Surrogate-model predictions for possibly hypothetical materials (not simulated directly)

We ran ML-r²SCAN on Ir2MnGa (P4/mmm) and found that its logarithmic volume derivative of the magnetic moment is 0.53.

When ordered Ta₀.₅Nb₀.₅Si₂ (F222) is calculated with ML-r2SCAN+rVV10, the net magnetization is 0.000 μB/atom.